Machine-learning estimates for possibly hypothetical materials.

I4/mcm Ta2B(101) on Ia-3 Lu2O3(110); ML-r2SCAN+rVV10 with HSE06 band edges (remark: this method failed a lab check); electron barrier: 1.4 eV